* orthorhombic ScSbTe3 in Pnma, #62: ML-r2SCAN+rVV10 static εr 27.6
* tetragonal Rb2TiV2O8 in P4bm, #100: ML-r2SCAN+U, with HSE06's ε∞ static εr 10.4
* rhombohedral CsBaTiTaO6 in R3m, #160: ML-r2SCAN meta-GGA static εr 44.8
* orthorhombic BeGeAs2 in Pca21, #29: ML-r2SCANh static εr 11.4
* monoclinic Sr5Ge2N6 in C2/m, #12: ML-r2SCAN meta-GGA static εr 22.7
* tetragonal SrSnP2 in I-42d, #122: ML-r2SCAN meta-GGA static εr 19.0
* triclinic Na5Pr3Sm2O10 in P1, #1: ML-r2SCANh static εr 16.7
* orthorhombic CsTl2I9 in Pnma, #62: ML-r2SCAN and r2SCAN+rVV10 static εr 15.6
* rhombohedral Li2Al2CdSi2O9 in R-3m, #166: ML-r2SCAN meta-GGA static εr 8.1
* trigonal yttrium oxycyanamide in P-3m1, #164: ML-r2SCAN meta-GGA static εr 10.6
* trigonal RbThAgAs2 in P-3m1, #164: ML-HSEsol static εr 17.1
* TlCrF4 in I4/mcm: ML-r2SCAN+U and HSE06 static εr 12.6
* triclinic Li5Ti4Nb5SnO25 in P1, #1: ML-r2SCAN meta-GGA static εr 40.3
* trigonal Ba3Rh2H12 in P-3m1, #164: ML-r2SCAN and r2SCAN+rVV10 static εr 10.7
* monoclinic KGd3MgHfO8 in P21, #4: ML-r2SCAN meta-GGA static εr 17.3
* monoclinic MgGeAsP in P21/m, #11: ML-r2SCAN meta-GGA static εr 11.6
* Y6TeO12 in I4/mmm: ML-PBEsol+U static εr 16.2
* trigonal W3As4Se12 in P31m, #157: ML-r2SCAN meta-GGA static εr 14.7
* monoclinic ZnMnF4 in P21/c, #14: ML-r2SCAN+U and HSE06 static εr 7.7
* NaNiHP2O7 in P-1: ML-r2SCAN+U and HSE06 static εr 6.53
* trigonal Co6Ni2Te3O22 in P-31m, #162: ML-r2SCAN+U and HSE06 static εr 11.2
* tetragonal Ca6MgBe3Cd2S12 in P4/nmm, #129: ML-r2SCANh static εr 14.9
* orthorhombic beryllium diphosphide in Pna21, #33: ML-r2SCAN and r2SCAN+rVV10 static εr 8.8
* monoclinic MnSb4O12 in P2, #3: ML-r2SCAN+U and HSE06 static εr 11.6